GeSe(001) covered by NaCl(100)
functional: ML-r2SCAN+rVV10 with HSE06 band edges
VBO (NaCl − GeSe): -2.75 eV

Si₂N₂O(100) covered by ScAlN₂(010) [wurtzite (10-10)]
functional: ML-r2SCAN+rVV10 with HSE06 band edges
VBO (ScAlN₂ − Si₂N₂O): 1.41 eV

CsPbF₃(100) covered by RbAlF₄(001)
functional: ML-r2SCAN+rVV10 with HSE06 band edges
VBO (RbAlF₄ − CsPbF₃): -3.74 eV

Pnnm RuSb2(101) on Pa-3 MgTe2(110)
functional: ML-r2SCAN+rVV10 with HSE06 band edges
VBO (RuSb₂ − MgTe₂): 0.71 eV

ZrCl₂(0001) covered by K₂SiF₆(111)
functional: ML-r2SCAN+rVV10 with HSE06 band edges
VBO (K₂SiF₆ − ZrCl₂): -5.36 eV

BaAl₂O₄(0001) covered by InSe(0001) (P6₃/mmc)
functional: ML-r2SCAN+rVV10 with HSE06 band edges
VBO (InSe − BaAl₂O₄): 0.98 eV

BaSnO₃(100) covered by AlInN₂(010) [wurtzite (10-10)]
functional: ML-r2SCAN+rVV10 with HSE06 band edges
VBO (AlInN₂ − BaSnO₃): 1.25 eV

MgSb₂O₆(101) covered by WS₂(0001)
functional: ML-r2SCAN+rVV10 with HSE06 band edges
VBO (WS₂ − MgSb₂O₆): 2.68 eV